Surrogate-model predictions

## monoclinic HfO2, N_i-Li_i
ML-predicted HSE06 results
binding energy (positive if they attract) (Li_i(+1) + N_i(-1) → Li_i–N_i(0)): 0.64 eV

## 4H-SiC [P63mc], Sr_Si-Be_Si
ML-estimated HSE06 results
binding energy (positive if they attract) (Be_Si(-1) + Sr_Si(0) → Be_Si–Sr_Si(-1)): 1.44 eV